Estimates from a network trained on simulations

CsCl-type ThTe (110)/orthorhombic V2MoO8 (010) by ML-r²SCAN+rVV10 with HSE06 band edges (remark: this method failed a lab check) => Schottky barrier height for electrons -0.26 eV
tetragonal MoSi2 (110)/scheelite-type SrZnF4 (001) by ML-r²SCAN+rVV10 with HSE06 band edges (remark: this method failed a lab check) => Schottky barrier height for electrons 1.64 eV
orthorhombic CuTe (001)/tetragonal SnO (001) by ML-r²SCAN+rVV10 with HSE06 band edges (remark: this method failed a lab check) => Schottky barrier height for electrons 0.18 eV
Pm-3m ScPt(111) on Pm-3m SrTiO3(100) by ML-r²SCAN+rVV10 with HSE06 band edges (remark: this method failed a lab check) => Schottky barrier height for electrons 0.19 eV
fcc Au (111)/cubic BP (100) by ML-r²SCAN+rVV10 with HSE06 band edges (remark: this method failed a lab check) => Schottky barrier height for electrons 1.27 eV
hexagonal Cr2AlC (0001)/tetragonal HgCdTe2 (100) [zincblende (110)] by ML-r²SCAN+rVV10 with HSE06 band edges (remark: this method failed a lab check) => Schottky barrier height for electrons -0.54 eV
Pu2C3-type Y2C3 (100)/tetragonal BaSrTi2O6 (110) [perovskite (100)] by ML-r²SCAN+rVV10 with HSE06 band edges (remark: this method failed a lab check) => Schottky barrier height for electrons 0.07 eV
P42/mnm TaO2(100) on C2/c ZrMo2O8(20-1) by ML-r²SCAN+rVV10 with HSE06 band edges (remark: this method failed a lab check) => Schottky barrier height for electrons 0.45 eV
P21/c MoO2(100) on I-4 Hg2GeSe4(001) by ML-r²SCAN+rVV10 with HSE06 band edges (remark: this method failed a lab check) => Schottky barrier height for electrons 0.00 eV
monoclinic Ni3Sn4 (100)/orthorhombic YAlO3 (100), fit 2 by ML-r²SCAN+rVV10 with HSE06 band edges (remark: this method failed a lab check) => Schottky barrier height for electrons 3.11 eV
Fm-3m TiN(100) on P-4m2 AlGaAs2(112) [zincblende (110)] by ML-r²SCAN+rVV10 with HSE06 band edges (remark: this method failed a lab check) => Schottky barrier height for electrons 1.05 eV
orthorhombic Y4C5 (110)/monoclinic ZrO2 (110) by ML-r²SCAN+rVV10 with HSE06 band edges (remark: this method failed a lab check) => Schottky barrier height for electrons 0.96 eV
hexagonal Ta2GaC (0001)/rhombohedral Bi2Se3 (0001) by ML-r²SCAN+rVV10 with HSE06 band edges (remark: this method failed a lab check) => Schottky barrier height for electrons -0.62 eV
orthorhombic Hf3AlN (001)/tetragonal Sr4As2O (101) by ML-r²SCAN+rVV10 with HSE06 band edges (remark: this method failed a lab check) => Schottky barrier height for electrons 0.08 eV
hexagonal Hf (10-11)/cubic CaO (100), fit 2 by ML-r²SCAN+rVV10 with HSE06 band edges (remark: this method failed a lab check) => Schottky barrier height for electrons 0.82 eV
Pm-3m ScPd3(110) on P63mc GaN(11-20) by ML-r²SCAN+rVV10 with HSE06 band edges (remark: this method failed a lab check) => Schottky barrier height for electrons 1.26 eV
rhombohedral Ni3Se2 (10-11)/cubic In2O3 (100) by ML-r²SCAN+rVV10 with HSE06 band edges (remark: this method failed a lab check) => Schottky barrier height for electrons -0.12 eV
Pm-3m Cu3Au(100) on Pmc21 ScAlN2(110) [wurtzite (10-10)] by ML-r²SCAN+rVV10 with HSE06 band edges (remark: this method failed a lab check) => Schottky barrier height for electrons 2.08 eV
cubic TiN (100)/tetragonal SnO2 (101) by ML-r²SCAN+rVV10 with HSE06 band edges (remark: this method failed a lab check) => Schottky barrier height for electrons -0.28 eV
monoclinic HfTe3 (10-1)/hexagonal MoSe2 (0001) by ML-r²SCAN+rVV10 with HSE06 band edges (remark: this method failed a lab check) => Schottky barrier height for electrons 0.75 eV
tetragonal W5Si3 (101)/hexagonal BaNiO3 (10-10) by ML-r²SCAN+rVV10 with HSE06 band edges (remark: this method failed a lab check) => Schottky barrier height for electrons 0.51 eV
Pm-3m PdCu3(100) on P31c Si3N4(10-10) by ML-r²SCAN+rVV10 with HSE06 band edges (remark: this method failed a lab check) => Schottky barrier height for electrons 4.30 eV
cubic BaNbO3 (110)/cubic NaBr (110) by ML-r²SCAN+rVV10 with HSE06 band edges (remark: this method failed a lab check) => Schottky barrier height for electrons 0.78 eV
Pm-3m LuMg(100) on R3c BiAlO3(11-20) by ML-r²SCAN+rVV10 with HSE06 band edges (remark: this method failed a lab check) => Schottky barrier height for electrons 0.62 eV
cubic ScPt3 (110)/orthorhombic SrSnO3 (001) by ML-r²SCAN+rVV10 with HSE06 band edges (remark: this method failed a lab check) => Schottky barrier height for electrons 0.48 eV
MoSi2-type TaNi2 (001)/rhombohedral CrCl3 (0001) by ML-r²SCAN+rVV10 with HSE06 band edges (remark: this method failed a lab check) => Schottky barrier height for electrons 0.95 eV
tetragonal Zr9S2 (110)/tetragonal BaAu2O4 (110) by ML-r²SCAN+rVV10 with HSE06 band edges (remark: this method failed a lab check) => Schottky barrier height for electrons 1.00 eV
trigonal TiSe2 (0001)/rhombohedral GeSb2Te4 (0001), fit 2 by ML-r²SCAN+rVV10 with HSE06 band edges (remark: this method failed a lab check) => Schottky barrier height for electrons 0.44 eV
orthorhombic PtSi (101)/cubic Rb2Te (111) by ML-r²SCAN+rVV10 with HSE06 band edges (remark: this method failed a lab check) => Schottky barrier height for electrons 0.94 eV
hexagonal LiPd (10-11)/zinc-blende ZnTe (110) by ML-r²SCAN+rVV10 with HSE06 band edges (remark: this method failed a lab check) => Schottky barrier height for electrons 1.04 eV
hexagonal TaSi2 (10-10)/cubic ScNiBi (110) by ML-r²SCAN+rVV10 with HSE06 band edges (remark: this method failed a lab check) => Schottky barrier height for electrons 0.25 eV
TiSi2 (001) (Cmcm)/cubic KHgF3 (100) by ML-r²SCAN+rVV10 with HSE06 band edges (remark: this method failed a lab check) => Schottky barrier height for electrons -0.06 eV